{"compound": "In3Cu6Hg4Rh", "space_group": "P4mm", "method": "ML-r²SCAN", "bulk elastic modulus [GPa]": 95}
{"compound": "Cu2CdZnO4", "space_group": "P-1", "method": "ML-r²SCAN+U", "ΔE_f [eV atom⁻¹]": -1.08}
{"compound": "Ni₄Nb₂O₉", "space_group": "#165", "system": "(0001) face", "method": "ML-r²SCAN", "ΔE_ads(COOH) at the r²SCAN level [eV]": -0.42}
{"compound": "CsHf₂N₃", "space_group": "#166", "system": "paired Hf-on-N and N-on-Hf antisites, charge: 0", "method": "ML-r²SCAN", "close anti-site pair energy [eV]": 11.03}